Approximate values from a learned model.

compound; symmetry; functional; result
KNaCa2Cl6; R3; ML-r2SCAN+SOC; electronic band gap at the r2SCAN+SOC level 6.19 eV
NaCl-type LiI(100)/monoclinic LuNbO4(110); -; ML-r2SCAN+rVV10; interface dipole (ID) 1.44 eV
PtTa2C; R-3m; ML-r2SCAN; ε″ (interband, 2 eV) 19.3
Al2AgPd8; Immm; ML-r2SCAN; reflectance at a wavelength of 633 nm 63.0 %
Cs3NiO4; P21/c; ML-r2SCAN+U shifted to the HSE06 gap; static refractive index n(0) 1.88
Co3V2O8; P-1; ML-r2SCAN; average sound speed v_avg 3.74 km s⁻¹
Zn2MgCaSi2; P-3m1; ML-r2SCAN; DOS at E_F 0.150 per eV per atom
Sc5MgPd6; Immm; ML-r2SCAN; S-wave velocity V_S 2.31 km s⁻¹
ordered ZrGeMo0.5W0.5O6; P42nm; ML-r2SCAN+U; Θ_D 576 K
BaMn2SnO6; R3; ML-r2SCAN+U; elastic constant C12 115 GPa
CrTl2BeCl7; P21/m; ML-r2SCAN shifted to the HSE06 gap+SOC; Δn(589 nm) 0.034
Pd3NbSe4; Pm-3n; ML-r2SCAN; B/G ratio 5.31
MnMg4F10; P21/c; ML-r2SCAN; highest lattice vibrational frequency 597 cm-1
In4Al3Mn2Ti3Zr18; Pm; ML-r2SCAN; unsigned degree of spin polarisation at E_F 0.5 %
Ca2YSbO6; R3; ML-r2SCAN; magnitude of the hydrostatic piezoelectric coefficient d_h 5.64 pC/N
Nb4ZnSiTcP; Pmma; ML-r2SCAN; theoretical density 7.95 g/cc